Estimated by a model fitted to DFT

Compound & Symmetry & Case & Method & Remark & Result \\
\hline
alpha-GaN & - & complex of hafnium replacing a gallium atom and a Sn_Ga substitution & ML-estimated HSE06 & - & fixed-charge binding energy (q = +2) -0.45 eV \\
α-Al2O3 & - & Ni substituting for Al paired with a S atom occupying an O site & estimated HSE06 & - & binding energy for Ni_Al(+1) + S_O(+3) → Ni_Al–S_O(+4) 1.67 eV \\
wurtzite AlN & - & C_N-Mn_Al complex & estimated HSE06 & shallow levels aren't counted & ε(+1/0) referenced to the valence band edge 1.67 eV \\
zinc oxide & - & vanadium interstitial complexed with Na incorporated on the Zn sublattice & ML-HSE06 hybrid DFT & - & binding energy (positive = bound) for Na_Zn′ + vanadium_i^{•••} → (Na_Zn–vanadium_i)^{••} 1.91 eV \\
CaF2 & Fm-3m & Sr substituting for Ca in the first coordination shell of a single Y atom replacing Ca & ML-estimated HSE06 & - & pair binding energy (Sr_Ca(+1) + Y_Ca(+1) → Sr_Ca–Y_Ca(+2)) -0.18 eV \\
monoclinic HfO2 & - & copper atom at an interstitial site beside substitutional fluorine on the oxygen sublattice & estimated HSE06 & shallow levels aren't counted & E(+3/+2) − E_VBM 2.07 eV \\
In0.5Ga0.5As, with In and Ga in alternate (001) planes (the real alloy is mostly random) & - & substitutional Si on the In site and interstitial Li on neighbouring sites & ML-predicted HSE06 & - & binding energy (positive if they attract) (Fermi level at the valence band's top) -0.4 eV \\
Ge & - & Re_Ge bound to a nearest-neighbour Ge vacancy [+1], diamond-cubic & ML-predicted r2SCAN & - & diffusion barrier 1.75 eV \\
zinc-blende GaAs & F-43m & complex of one I atom in place of a host As atom and an extra Fe atom between lattice sites at nearest-neighbour separation & ML-HSE06 & - & binding energy for E_F pinned at mid-gap -0.01 eV \\
monoclinic Ga2O3 & - & extra Mn atom between lattice sites and a single C atom replacing O side by side & estimated HSE06 & shallow levels aren't counted & E_C − ε(+3/+2) 2.39 eV \\
zinc blende SiGe & F-43m & vanadium at an interstitial site complexed with Be at an interstitial site, an ordered alloy & surrogate HSE & shallow levels aren't counted & charge-state transition level (2+/+) referenced to the VBM 0.15 eV \\
BeO & P63mc & Mo on Be moving with a neighbouring V_Be [-2], wurtzite & estimated r2SCAN & - & migration energy 2.42 eV \\